Surrogate-model predictions

According to surrogate r2SCAN+rVV10, cubic scandium monoselenide (100)/tetragonal cobalt distannide (110) has a work of separation of 1.2 J/m².
At the surrogate r2SCAN+rVV10 level, Fm-3m BaS(100) on Pm-3m KZnF3(100) shows a work of separation of 0.8 J/m².
At the surrogate r2SCAN+rVV10 level, rhombohedral cesium dichloroiodide (11-20)/tetragonal lanthanum oxychloride (001) shows a work of separation of 0.2 J/m².
At the surrogate r2SCAN+rVV10 level, cubic lanthanum(111)/rhombohedral KErTe2(10-14) (remark: this method failed a lab check: work of separation) shows a work of separation of 1.2 J/m².
According to surrogate r2SCAN+rVV10, rhombohedral nickel subsulfide (10-11)/monoclinic calcium dialuminate (100) (remark: this method failed a lab check: work of separation) has a work of separation of 0.5 J/m².
At the surrogate r2SCAN+rVV10 level, monoclinic Ir4Si5(001)/trigonal tellurium(10-10) (remark: this method failed a lab check: work of separation) shows a work of separation of 1.4 J/m².
According to surrogate r2SCAN+rVV10, cubic palladium diantimonide (111)/hexagonal tantalum disilicide (0001) has a work of separation of 3 J/m².
At the surrogate r2SCAN+rVV10 level, hexagonal erbium(0001)/tetragonal Gd2BiO2(103) shows a work of separation of 2.1 J/m².